Estimated by a model fitted to DFT

ML-estimated r2SCAN+rVV10 gives Bi2MgO6(110) [P42/mnm] covered by Ca2SiO4(100) [Pnma] a work of separation W_sep of 1.1 J m-2.
ML-estimated r2SCAN+rVV10 predicts that TiAl3(101) [I4/mmm] covered by Pd3Sn(111) [Pm-3m] has a work of separation W_sep of 3.35 J m-2.
ML-estimated r2SCAN+rVV10 gives TaNi3(010) [Pmmn] covered by WC(10-10) [P-6m2] a work of separation W_sep of 4.84 J m-2.
ML-estimated r2SCAN+rVV10 predicts that Zr2N2S(0001) [P63/mmc] covered by Y2C(0001) [R-3m] (remark: this method failed a lab check: work of separation) has a work of separation W_sep of 3.01 J m-2.
ML-estimated r2SCAN+rVV10 gives Fm-3m TiC(100) on Fm-3m LaSe(100) a work of separation W_sep of 1.48 J m-2.
ML-estimated r2SCAN+rVV10 predicts that Fm-3m LaH2(110) on Pnma Sb2S3(100) (remark: this method failed a lab check: work of separation) has a work of separation W_sep of 2.05 J m-2.
ML-estimated r2SCAN+rVV10 predicts that W(110) [Im-3m] covered by SrNbO3(101) [Pnma] has a work of separation W_sep of 2.89 J m-2.
ML-estimated r2SCAN+rVV10 gives Co(100) [Fm-3m] covered by TaSe3(10-1) [P21/m] a work of separation W_sep of 1.3 J m-2.